Surrogate-model predictions

## F-43m VFeSb(110) on I4/m Ba2CaWO6(112)
surrogate r2SCAN+rVV10 results
work of separation: 1.94 J m-2

## Cu (111) (Fm-3m)/WSi2 (001) (I4/mmm)
surrogate r2SCAN+rVV10 results
work of separation: 3.42 J m-2

## Hf2Si (001) (I4/mcm)/Ca4P2O (001) (I4/mmm)
surrogate r2SCAN+rVV10 results
remark: this method failed a lab check: work of separation
work of separation: 1.59 J m-2

## P63/mmc C(0001) on Fddd TiGe2(001)
surrogate r2SCAN+rVV10 results
work of separation: 0.5 J m-2